# ML estimates for possibly hypothetical materials

Q: What does ML-r²SCAN with HSE06's shift give for a-Zr-Sc-Al-O (cation ratio Zr:Sc:Al = 49:26:25) (remark: a learned potential made the glass; this method failed a lab check)?
A: The predicted band gap energy by the Tauc method is 5.30 eV.

Q: What does ML-r²SCAN with HSE06's shift give for a-Hf-Lu-Al-O (cation ratio Hf:Lu:Al = 65:27:8) (remark: a learned potential made the glass; this method failed a lab check)?
A: The predicted band gap energy by the Tauc method is 5.52 eV.

Task: estimate the ML-r²SCAN with HSE06's shift result for amorphous Ti/Sc-doped GeO2 (13 cation % Ti and 4 cation % Sc) (remark: a learned potential made the glass; this method failed a lab check).
Answer: predicted band gap energy by the Tauc method 4.92 eV

Q: What does ML-r²SCAN with HSE06's shift give for amorphous Hf38Cu35Al27 oxide (remark: a learned potential made the glass; this method failed a lab check)?
A: The predicted band gap energy by the Tauc method is 4.18 eV.

Q: What does ML-r²SCAN with HSE06's shift give for amorphous Ta79Nb13Zn8 oxide (remark: a learned potential made the glass; this method failed a lab check)?
A: The predicted band gap energy by the Tauc method is 4.50 eV.

Task: estimate the ML-r²SCAN with HSE06's shift result for a-Hf-La-Si-O (cation ratio Hf:La:Si = 62:23:15) (remark: a learned potential made the glass; this method failed a lab check).
Answer: predicted band gap energy by the Tauc method 5.67 eV

Task: estimate the ML-r²SCAN with HSE06's shift result for amorphous lithium-arsenic-antimony-selenium (9 at.% Li, 15 at.% As, 17 at.% Sb and 59 at.% Se) (remark: a learned potential made the glass; this method failed a lab check).
Answer: predicted band gap energy by the Tauc method 1.53 eV

Task: estimate the ML-r²SCAN with HSE06's shift result for amorphous B82Hf13Y5 oxide (remark: a learned potential made the glass; this method failed a lab check).
Answer: predicted band gap energy by the Tauc method 6.67 eV

Q: What does ML-r²SCAN with HSE06's shift give for a-Ti-Nb-P-O (cation ratio Ti:Nb:P = 43:41:16) (remark: a learned potential made the glass; this method failed a lab check)?
A: The predicted band gap energy by the Tauc method is 4.14 eV.

Q: What does ML-r²SCAN with HSE06's shift give for a-W15.2Ti14.6O61.1N9.1 (remark: a learned potential made the glass; this method failed a lab check)?
A: The predicted band gap energy by the Tauc method is 3.57 eV.

Q: What does ML-r²SCAN with HSE06's shift give for amorphous In40Ag23Si19Al18 oxide (remark: a learned potential made the glass; this method failed a lab check)?
A: The predicted band gap energy by the Tauc method is 2.77 eV.

Task: estimate the ML-r²SCAN with HSE06's shift result for a-(Hf0.53Zr0.33Si0.14)O2 (remark: a learned potential made the glass; this method failed a lab check).
Answer: predicted band gap energy by the Tauc method 5.36 eV

Task: estimate the ML-r²SCAN with HSE06's shift result for amorphous Hf55Si27Al11Mg7 oxide (remark: a learned potential made the glass; this method failed a lab check).
Answer: predicted band gap energy by the Tauc method 5.82 eV

Task: estimate the ML-r²SCAN with HSE06's shift result for amorphous tungsten-tellurium-selenium (32 at.% W, 57 at.% Te and 11 at.% Se) (remark: a learned potential made the glass; this method failed a lab check).
Answer: predicted band gap energy by the Tauc method 1.33 eV

Task: estimate the ML-r²SCAN with HSE06's shift result for a-Si32.3Sr3.6O55.8N8.3 (remark: a learned potential made the glass; this method failed a lab check).
Answer: predicted band gap energy by the Tauc method 6.01 eV

Task: estimate the ML-r²SCAN with HSE06's shift result for a-Hf-Zr-Mg-O (cation ratio Hf:Zr:Mg = 48:29:23) (remark: a learned potential made the glass; this method failed a lab check).
Answer: predicted band gap energy by the Tauc method 5.38 eV

Q: What does ML-r²SCAN with HSE06's shift give for a-Si34.7B2.3Al2O31.1N29.9 (remark: a learned potential made the glass; this method failed a lab check)?
A: The predicted band gap energy by the Tauc method is 5.12 eV.

Task: estimate the ML-r²SCAN with HSE06's shift result for a-Nb-Si-Al-Zr-O (cation ratio Nb:Si:Al:Zr = 51:29:14:6) (remark: a learned potential made the glass; this method failed a lab check).
Answer: predicted band gap energy by the Tauc method 4.43 eV

Task: estimate the ML-r²SCAN with HSE06's shift result for a-Zr-W-Hf-O (cation ratio Zr:W:Hf = 48:32:20) (remark: a learned potential made the glass; this method failed a lab check).
Answer: predicted band gap energy by the Tauc method 4.22 eV

Task: estimate the ML-r²SCAN with HSE06's shift result for amorphous germanium-antimony-tellurium-selenium (23 at.% Ge, 13 at.% Sb, 50 at.% Te and 14 at.% Se) (remark: a learned potential made the glass; this method failed a lab check).
Answer: predicted band gap energy by the Tauc method 0.69 eV

Task: estimate the ML-r²SCAN with HSE06's shift result for amorphous Ba42Ni39Al19 oxynitride with 9% N (remark: a learned potential made the glass; this method failed a lab check).
Answer: predicted band gap energy by the Tauc method 3.58 eV

Task: estimate the ML-r²SCAN with HSE06's shift result for amorphous antimony-tellurium-selenium (18 at.% Sb, 43 at.% Te and 39 at.% Se) (remark: a learned potential made the glass; this method failed a lab check).
Answer: predicted band gap energy by the Tauc method 0.72 eV

Q: What does ML-r²SCAN with HSE06's shift give for amorphous Zr47Nb42Si11 oxide (remark: a learned potential made the glass; this method failed a lab check)?
A: The predicted band gap energy by the Tauc method is 4.40 eV.

Task: estimate the ML-r²SCAN with HSE06's shift result for a-Zr14.5Hf14.1Lu11.6O30.5N29.3 (remark: a learned potential made the glass; this method failed a lab check).
Answer: predicted band gap energy by the Tauc method 3.14 eV

Q: What does ML-r²SCAN with HSE06's shift give for a-P-Si-O (cation ratio P:Si = 54:46) (remark: a learned potential made the glass; this method failed a lab check)?
A: The predicted band gap energy by the Tauc method is 7.61 eV.

Task: estimate the ML-r²SCAN with HSE06's shift result for amorphous Fe67Al19Y14 oxynitride with 16% N (remark: a learned potential made the glass; this method failed a lab check).
Answer: predicted band gap energy by the Tauc method 3.64 eV

Q: What does ML-r²SCAN with HSE06's shift give for amorphous La61Mo39 oxide (remark: a learned potential made the glass; this method failed a lab check)?
A: The predicted band gap energy by the Tauc method is 4.20 eV.

Q: What does ML-r²SCAN with HSE06's shift give for amorphous As20Se57Te18S5 (remark: a learned potential made the glass; this method failed a lab check)?
A: The predicted band gap energy by the Tauc method is 1.15 eV.

Task: estimate the ML-r²SCAN with HSE06's shift result for amorphous Si43In32Ga16Zn9 oxide (remark: a learned potential made the glass; this method failed a lab check).
Answer: predicted band gap energy by the Tauc method 3.61 eV

Task: estimate the ML-r²SCAN with HSE06's shift result for a-Ta-Mg-Zr-O (cation ratio Ta:Mg:Zr = 61:26:13) (remark: a learned potential made the glass; this method failed a lab check).
Answer: predicted band gap energy by the Tauc method 4.83 eV

Q: What does ML-r²SCAN with HSE06's shift give for amorphous As10Ge14S13Se63 (remark: a learned potential made the glass; this method failed a lab check)?
A: The predicted band gap energy by the Tauc method is 1.82 eV.

Q: What does ML-r²SCAN with HSE06's shift give for amorphous germanium-antimony-selenium (6 at.% Ge, 10 at.% Sb and 84 at.% Se) (remark: a learned potential made the glass; this method failed a lab check)?
A: The predicted band gap energy by the Tauc method is 1.41 eV.